| Compound | Space group | Case | Method | Remark | Result |
|---|---|---|---|---|---|
| junction between Si0.3125Ge0.6875 and Si0.8125Ge0.1875, (001) orientation, at the in-plane lattice constant of Ge | - | - | ML-HSE06 + spin-orbit coupling | this method failed a lab check | electron barrier from the first layer into the second -0.48 eV |
| Ga2SnN | No. 63 | - | ML-r2SCAN meta-GGA | - | formation energy -0.06 eV per atom |
| Sn3O5 | No. 14 | - | ML-r2SCAN meta-GGA | - | electronic permittivity by r2SCAN 5.02 |
| LaI2Br | No. 63 | at 300 K | ML-r2SCAN+rVV10 | - | isotopically pure lattice thermal conductivity 1.71 W/(m K) |